These calculated values have been blurred a little, so none is exact

| Formula | Space group | Case | Method | Remark | Result |
|---|---|---|---|---|---|
| InP | F-43m | Cr atom at an interstitial site carrying total charge +1, zinc-blende, unpaired electrons: 5 | approximate HSE06 | - | long-range migration barrier (in all three dimensions) 0.21 eV |
| GeO2 | P3121 | interstitial Al atoms with charge +3, α-quartz | approximate r2SCAN | - | long-range migration barrier (along [0 0 1]) 0.21 eV |
| Y2O3 | Ia-3 | interstitial magnesium diffusion, bixbyite, charge +2 | approximate HSE06 | - | migration enthalpy (in all three dimensions) 0.89 eV |
| bixbyite Sc2O3 | - | N on O moving with a neighbouring V_O in the +1 charge state | approximate r2SCAN | - | activation energy for migration (in all three dimensions) 1.28 eV |
| Ge | - | +2 state of the interstitial Mg atom, diamond-cubic | approximate r2SCAN | - | migration barrier (in all three dimensions) 0.95 eV |
| TiC | Fm-3m | Au migration by the vacancy mechanism, rock-salt, on Ti's site, paired with a vacancy of Ti | approximate r2SCAN | The search reached its limit of time before it had tried every likely hop, so a lower path is likelier than usual; The C atoms round a vacancy of Ti can bond to each other in many ways, of which a search meets only some | migration barrier (in all three dimensions) 6.44 eV |
| zinc-blende AlAs | - | W interstitial, q = 0 | approximate HSE06 | At the highest saddle the closed shell isn't the lowest electronic state; If the spin changes on the way, to 2 unpaired electrons, the barrier in r2SCAN could be as low as 2.65 eV | migration barrier (in all three dimensions) 2.95 eV |
| Al2O3 | - | interstitially diffusing Ga carrying total charge +1, θ-phase | approximate HSE06 | - | migration barrier (along [0 1 0]) 0.48 eV |
| wurtzite AlN | - | Si(i)^0 | approximate r2SCAN | - | rate-limiting migration barrier (within the (0 0 1) plane) 0.58 eV |
| monoclinic HfO2 | - | mobile interstitial Zr carrying total charge +4 | approximate HSE06 | - | diffusion barrier (along [1 0 0]) 1.99 eV |
| SiGe | - | Zn_int [+2], ordered zinc-blende | approximate r2SCAN | - | migration barrier (in all three dimensions) 0.08 eV |
| ZnO | P63mc | +3 state of interstitial Mo atoms, wurtzite, unpaired electrons: 3 | approximate r2SCAN | In r2SCAN a form with the displaced host atom further from the guest, or the host further rearranged, lies up to 0.2 eV below the lowest compact form | rate-limiting migration barrier (within the (0 0 1) plane) 0.83 eV |
| In2O3 | - | diffusing Co interstitials [+3], bixbyite | approximate r2SCAN | At the highest saddle the closed shell isn't the lowest electronic state; If the spin changes on the way, to 2 unpaired electrons, the barrier in r2SCAN in the smaller cell could be as low as 1.27 eV; If the spin changes on the way, to 4 unpaired electrons, the barrier in r2SCAN could be as low as 1.04 eV; If the spin changes on the way, to 4 unpaired electrons, the barrier in HSE06 could be as low as 0.83 eV | migration barrier (in all three dimensions) 1.8 eV |
| ZrSiO4 | I41/amd | interstitial He diffusion, zircon-type, charge 0 | approximate r2SCAN | - | hopping barrier for long-range diffusion (along [0 0 1]) 0.35 eV |
| SiC | - | Mg_i in charge state +2, 4H | approximate HSE06 | - | rate-limiting migration barrier (within the (0 0 1) plane) 2.64 eV |
| cubic BN | - | S atom at an interstitial site carrying total charge +2, unpaired electrons: 2 | approximate r2SCAN | If the spin changes on the way, to 0 unpaired electrons, the barrier in r2SCAN could be as low as 4.10 eV; If the spin changes on the way, to 0 unpaired electrons, the barrier in HSE06 could be as low as 4.08 eV | migration energy (in all three dimensions) 4.63 eV |